Surrogate-model predictions

- Ge (germanium), Te–O defect pair (Te_{Ge}–Oᵢ): surrogate HSE06 pairing energy for (Te_{Ge}-Oᵢ)[2+] formed from Te_{Ge}[2+] + Oᵢ[0] (positive = bound) 0.11 eV
- rhombohedral LaAlO3 in R-3c, Li on La's site next to interstitial C: ML-HSE06 (remark: shallow levels aren't counted) (-/2-) defect level above the top of the valence band 3.7 eV
- monoclinic InGaZnO₄ (indium gallium zinc oxide) in No. 10, Mn–Nb defect pair (MnGa–NbZn), ordered mixed crystal: estimated HSE06 (remark: shallow levels aren't counted) (2+/+) defect level above the top of the valence band 2.63 eV
- 4H-carborundum, F–Na defect pair (FC–NaC): ML-predicted HSE06 (remark: shallow levels aren't counted) (4+/3+) defect level above the top of the valence band 0.05 eV
- h-BN in P63/mmc, Mo on B's site next to interstitial Cu: ML-predicted HSE06 pairing energy for (Mo_{B}-Cuᵢ)[4+] formed from Mo_{B}[2+] + Cuᵢ[2+] (positive = bound) -1.52 eV
- θ-aluminum(III) oxide, migration of the Sb interstitial, singly positive: ML-r2SCAN migration barrier 0.47 eV
- alpha-quartz silicon(IV) oxide in No. 154, F–K defect pair (Fᵢ–Kᵢ): ML-predicted HSE06 (remark: shallow levels aren't counted) (0/2-) defect level above the top of the valence band 7.41 eV
- bixbyite diindium trioxide, Be–Ga defect pair (BeIn–GaIn): ML-predicted HSE06 (remark: shallow levels aren't counted) (0/-) defect level above the top of the valence band 1.27 eV
- wurtzite beryllium monoxide, migration of the As interstitial, triply positive: ML-r2SCAN migration barrier 2.22 eV
- 2H-tungsten(IV) selenide, Ga–La defect pair (GaW–LaW): surrogate HSE06 pairing energy for (Ga_{W}-La_{W})[2-] formed from Ga_{W}[-] + La_{W}[-] (positive = bound) 0.56 eV
- rutile titanium(IV) oxide in No. 136, W–Zr defect pair (WTi–ZrTi): ML-estimated HSE06 pairing energy for (W_{Ti}-Zr_{Ti})[-] formed from W_{Ti}[-] + Zr_{Ti}[0] (positive = bound) 0.02 eV
- InP in F-43m, S migration by the interstitial mechanism, zinc-blende, charge +2: surrogate r2SCAN migration barrier 1.23 eV